Machine-learning estimates, not calculations

According to ML-estimated r²SCAN+rVV10, Lu(101̄0)/NaHoS₂(101̄4) (remark: this method failed a lab check: work of separation) has a W_sep of 1.5 J/m2. At the ML-estimated r²SCAN+rVV10 level, YRh₂(111)/AlGaN₂(010) [wurtzite (10-10)] (remark: this method failed a lab check: work of separation) shows a W_sep of 2.54 J/m2. At the ML-estimated r²SCAN+rVV10 level, Pnnm CrB4(101) on Fm-3m LaN(100) (remark: this method failed a lab check: work of separation) shows a W_sep of 1.87 J/m2. According to ML-estimated r²SCAN+rVV10, Pm-3m YZn(100) on Cmcm TaB(010) has a W_sep of 4.01 J/m2.